Approximate values: calculated results with some random noise added.

Using approximate HSE06+SOC, we find that the VBO (first layer relative to the second layer) for the GaP/Al0.8125In0.1875P interface, strained to GaP (001) is 0.3 eV.
Modelling SiGe(110) grown on LiO(11-20) with approximate r²SCAN+rVV10 with HSE06 band edges, one finds that the CBO (film relative to the substrate) is 0.2 eV.
Approximate HSE06 hybrid DFT | interstitial Li (Li_i) diffusion in tetragonal SrTiO3 (charge state +1) | migration barrier for 3D diffusion | about 0.93 eV
In this work, the trap depth E_c − E_t (+6/+4) for a H_i-N_O pair in argutite (GeO2) (remark: N_O–H_i(+6) can rearrange into a lower defect; N_O–H_i(+6) may not be converged; N_O–H_i(+4) may not be converged; the host may rearrange around N_O–H_i(+6)) at the approximate HSE06 hybrid DFT level is about 3.4 eV.
For a Be_Ga-As_N pair in wurtzite GaN (P63mc) (remark: As_N–Be_Ga can rearrange into a lower defect), the ΔE relative to the closest pair (lowest found, q = -1, d = 3.23 Å) at the approximate r2SCAN meta-GGA level of theory is about 0.64 eV.
The approximate HSE06 hybrid DFT result for the pair binding energy (positive = bound) for neutral defects of N on O's site next to Sr on Hf's site in HfO2 (Pca21) is 2.98 eV.
Entry for sample 1 of the interface between amorphous Ti0.62(Si,Ge)0.38 and the underlying Si0.5Ge0.5 with P-for-Ge substitution in the film (site 1, adjacent to 3 Ti and 2 Si): approximate HSE06+SOC ΔΦ_Bn = about -0.10 eV.
Going by approximate r2SCAN meta-GGA, the E_m in the (2 0 -1) plane (upper bound) for interstitial Ar (Ar_i) diffusion in β-Ga2O3 (charge state 0) should be 2.4 eV.
The approximate r²SCAN with HSE06 band edges number for the Φ_Bn of a TiSb2 contact on InAs(001) (remark: this method failed its lab check) is about -0.56 eV.
For Na on Ca's site next to a vacancy of F in CaF2 (Fm-3m), approximate PBE0 gives the trap level E_t − E_v (−1/−2) as about 9.83 eV.
For Hg3S2Cl2(100) covered by TaIr3(100) (remark: this method failed a lab check: work of separation), approximate r²SCAN+rVV10 gives the work of separation (WoS) as 3.48 J m⁻².
In this work, the energy of the interstitial configuration at the interface, measured from the primary interface site for O as an interstitial at the interface of GaAs on Ge(110) (1.46×10¹⁴ per cm²) at the approximate r2SCAN meta-GGA level is about -0.02 eV.
